Q: What does ML-DFT (r2SCAN) give for P7AuN8 (110) (P-42m, no. 111)?
A: The surface energy σ is 1.06 J m-2.

Q: What does ML-r²SCAN+rVV10 give for the (010) surface of Mg3SiAs6 (Pnn2)?
A: The surface energy σ is 0.69 J m-2.

Task: estimate the ML-r²SCAN with HSE06 band edges result for LaB6 on AlN(10-10) (remark: this method failed a lab check).
Answer: n-type Schottky barrier height 2.41 eV

Task: estimate the ML-r²SCAN+rVV10 result for NiAl (110)/monolayer Sb2Te3.
Answer: rigid work of separation 1.02 J m-2

Q: What does ML-DFT (r2SCAN) give for the neutral V_Ba defect in Ba2Ac2Si2O9 (P21/c, no. 14) (Ba-rich)?
A: The ΔE_f is 9.53 eV.

Q: What does ML-r²SCAN+rVV10 with HSE06 band edges give for an orthorhombic AlInN2 (010) [wurtzite (10-10)]/orthorhombic CrSBr (001) heterostructure, lattice match 2?
A: The barrier height for holes going from AlInN2 to CrSBr is 0.68 eV.

Q: What does ML-DFT (r2SCAN) give for BiCuOTe (P4/nmm, no. 129)?
A: The static relative permittivity is 122.

Q: What does ML-r²SCAN+rVV10 give for a-SnSbSe (atomic ratio Sn:Sb:Se = 5:21:74) (remark: a learned potential made the glass)?
A: The E-modulus is 18.0 GPa.